Estimated by a model fitted to DFT

| compound | method | remark | result |
|---|---|---|---|
| Pnma Ni2Ge(100) on Pnma ZrGe(110) | ML-predicted r2SCAN+rVV10 | - | work per unit area to separate the interface into two free surfaces 2.53 J/m² |
| orthorhombic SrCaSn(001)/trigonal GeO₂(101̄0) junction | ML-predicted r2SCAN+rVV10 | - | work per unit area to separate the interface into two free surfaces 2.55 J/m² |
| orthorhombic ZrTe₅(010)/tetragonal PdHg(110) junction | ML-predicted r2SCAN+rVV10 | - | work per unit area to separate the interface into two free surfaces 0.66 J/m² |
| tetragonal Fe₂B(211)/antifluorite Li₂O(111) junction | ML-predicted r2SCAN+rVV10 | this method failed a lab check: work of separation | work per unit area to separate the interface into two free surfaces 0.91 J/m² |
| trigonal ThCu₂P₂(101̄1)/rhombohedral CaPtF₆(011̄2) junction | ML-predicted r2SCAN+rVV10 | - | work per unit area to separate the interface into two free surfaces 1.59 J/m² |
| tetragonal Ti₅Si₄(101)/tetragonal Y₂Ge₂O₇(001) junction | ML-predicted r2SCAN+rVV10 | this method failed a lab check: work of separation | work per unit area to separate the interface into two free surfaces 1.47 J/m² |
| K(110)/TiO₂(110) (brookite type) | ML-predicted r2SCAN+rVV10 | this method failed a lab check: a work of adhesion's change between two substrates | reversible work per unit area to separate the interface into two free surfaces 1.26 J/m² |
| P63/mmc Ti3Al(0001) on Fm-3m K2Te(111) | ML-predicted r2SCAN+rVV10 | this method failed a lab check: work of separation | work per unit area to separate the interface into two free surfaces 0.98 J/m² |
| P-3m1 HfTe2(0001) on P4/mmm CuAu(110) | ML-predicted r2SCAN+rVV10 | - | work per unit area to separate the interface into two free surfaces 0.9 J/m² |
| Cc Cu2GeS3(010) on Cc Cu2SnS3(010) | ML-predicted r2SCAN+rVV10 | - | work per unit area to separate the interface into two free surfaces 1.31 J/m² |
| cubic ScPt(110)/rhombohedral SmSI(0001) junction | ML-predicted r2SCAN+rVV10 | this method failed a lab check: work of separation | work per unit area to separate the interface into two free surfaces 0.62 J/m² |
| fcc Pb(111)/orthorhombic Na₂PtO₂(011) junction | ML-predicted r2SCAN+rVV10 | this method failed a lab check: work of separation | work per unit area to separate the interface into two free surfaces 0.57 J/m² |
| Pm-3m BaSnO3(100) on P-4m2 AlInAs2(001) [zincblende (100)] | ML-predicted r2SCAN+rVV10 | - | work per unit area to separate the interface into two free surfaces 1.36 J/m² |
| cubic ZrN(100)/orthorhombic CaCl₂(010) junction | ML-predicted r2SCAN+rVV10 | this method failed a lab check: work of separation | work per unit area to separate the interface into two free surfaces 0.49 J/m² |
| hexagonal BN(0001)/rhombohedral MgPdF₆(0001) junction | ML-predicted r2SCAN+rVV10 | - | work per unit area to separate the interface into two free surfaces 0.7 J/m² |
| C2/m TaAs2(20-1) on P42/mnm IrO2(110) | ML-predicted r2SCAN+rVV10 | - | work per unit area to separate the interface into two free surfaces 1.99 J/m² |
| I4/mmm BaO2(001) on Pm-3m CsPbBr3(100) | ML-predicted r2SCAN+rVV10 | - | work per unit area to separate the interface into two free surfaces 0.41 J/m² |
| CsCl-type HoHg(111)/rhombohedral Sb(0001) junction | ML-predicted r2SCAN+rVV10 | - | work per unit area to separate the interface into two free surfaces 1.87 J/m² |
| Nb(110)/α-MoB-structured WB(110) | ML-predicted r2SCAN+rVV10 | this method has passed no lab check, and failed one on pairs that react | reversible work per unit area to separate the interface into two free surfaces 4.85 J/m² |
| B2 VTc(110)/α-MoGe₂(001) junction | ML-predicted r2SCAN+rVV10 | - | work per unit area to separate the interface into two free surfaces 4.08 J/m² |
| P4132 Nb3Al2C(110) on Pnma Ni2Si(001) | ML-predicted r2SCAN+rVV10 | - | work per unit area to separate the interface into two free surfaces 4.16 J/m² |
| monoclinic Ta₂Se₃(101̄)/trigonal La₂O₂S(0001) junction | ML-predicted r2SCAN+rVV10 | this method failed a lab check: work of separation | work per unit area to separate the interface into two free surfaces 0.72 J/m² |
| Fm-3m Pt(110) on Pm-3m ScPd3(111) | ML-predicted r2SCAN+rVV10 | - | work per unit area to separate the interface into two free surfaces 3.81 J/m² |
| tetragonal Ta₂Ni(110)/zinc-blende ZnTe(110) junction | ML-predicted r2SCAN+rVV10 | this method failed a lab check: work of separation | work per unit area to separate the interface into two free surfaces 2.2 J/m² |
| cubic InP(100)/cubic ZrOS(100) junction | ML-predicted r2SCAN+rVV10 | - | work per unit area to separate the interface into two free surfaces 2.16 J/m² |
| Re(0001) on N-ended TaN(11−21) (ε-TaN structure) | ML-predicted r2SCAN+rVV10 | this method has passed no lab check, and failed one on pairs that react | reversible work per unit area to separate the interface into two free surfaces 3.55 J/m² |
| orthorhombic Cu₂GeTe₃(010)/L12 VRh₃(110) junction | ML-predicted r2SCAN+rVV10 | - | work per unit area to separate the interface into two free surfaces 2.56 J/m² |
| Bi(0001)/olivine-structured BeAl₂O₄(101) | ML-predicted r2SCAN+rVV10 | this method failed a lab check: a work of adhesion's change between two substrates | reversible work per unit area to separate the interface into two free surfaces 0.46 J/m² |
| hexagonal Nb₂AlC(0001)/cubic LaNi₂(100) junction | ML-predicted r2SCAN+rVV10 | - | work per unit area to separate the interface into two free surfaces 3.95 J/m² |
| Ru(0001) on TiSi(110) (FeB structure) | ML-predicted r2SCAN+rVV10 | this method has passed no lab check, and failed one on pairs that react | reversible work per unit area to separate the interface into two free surfaces 4.26 J/m² |
| tetragonal YB₄(001)/hexagonal VP(101̄0) junction | ML-predicted r2SCAN+rVV10 | - | work per unit area to separate the interface into two free surfaces 2.4 J/m² |
| tetragonal SrGa₄(112)/bcc V(110) junction | ML-predicted r2SCAN+rVV10 | - | work per unit area to separate the interface into two free surfaces 2.87 J/m² |